Calculated results with some random noise added

quartz (SiO2) in P3_221, defect pair of Si-site As and O-site C by approximate HSE06 (remark: As_Si–C_O can rearrange into a lower defect; the host may rearrange around As_Si–C_O(+2)) → E_b (positive = bound) for (As_Si-C_O)⁺² formed from As_Si⁺¹ + C_O⁺¹ 1.05 eV
Si, defect pair of a substitutional Au dopant and an interstitial C atom by approximate HSE06 (remark: Au_Si–C_i can rearrange into a lower defect) → E_b (positive = bound) for Fermi level at the conduction band minimum 1.36 eV
monoclinic HfO2, defect pair of Hf-site Lu and Hf-site Zr by approximate HSE06 → E_b (positive = bound) for (Lu_Hf-Zr_Hf)⁻¹ formed from Lu_Hf⁻¹ + Zr_Hf⁰ 0.33 eV
bixbyite In2O3 in Ia-3, defect pair of O-site C and In-site Ge by approximate HSE06 (remark: the host may rearrange around C_O–Ge_In(+5); C_O–Ge_In(+5) may not be converged; the host may rearrange around C_O(+4)) → E_b (positive = bound) for (C_O-Ge_In)⁺⁵ formed from C_O⁺⁴ + Ge_In⁺¹ -0.36 eV
GaN, defect pair of Ga-site Be and Ga-site Li by approximate HSE06 (remark: the host may rearrange around Be_Ga–Li_Ga(0)) → E_b (positive = bound) for (Be_Ga-Li_Ga)⁰ formed from Be_Ga⁰ + Li_Ga⁰ 1.12 eV
β-Ga2O3, defect pair of O-site C and a Ga self-interstitial by approximate HSE06 → E_b (positive = bound) for (C_O-Ga_i)⁺³ formed from C_O⁰ + Ga_i⁺³ 0.16 eV